Estimates, from a fitted model

# ML-estimated static dielectric constant; ML-estimated bulk modulus [gigapascals]
Sc2VPO8 = 12.9 167
Sr4HfI3F9 = 9.1 40.1
Dy3Zr2Au3O13 = 16.8 160
tetragonal Pt0.09Cu0.91O (P4_2/mmc) = 11.4 139
Sc2GeO4 = 16.9 140
WSeF4 = 6.5 15.1
W2H6PbCF2O10 = 12.6 39.9
AgSe2Rh = 20.1 79
BaNb2Bi2O9 = 180 91
KCaVSe4 = 11.1 21.3
MnSc2O4 = 12.6 172
Cs3YV2O8 = 11.7 43.8
Li0.9Y0.9Zr0.1O2 = 15.8 103
orthorhombic BiNbO6Ti (Pbcn) = 78 117
MgTa2SiO8 = 17.6 186
SrAl2(CO4)2 = 5.7 67
Ca2NiSeO6 = 12.0 137
Pd1.13Fe1.87O4 = 15.6 173
NdGeTaO6 = 24.9 153
Fe8Si6H2CS27 = 9.2 34.3
MoBClO4 = 6.5 25.1
PrI3O9 = 12.2 45.8
CeTiNbO6 = 38.4 132
Bi0.18Y0.82VO4 = 15.2 130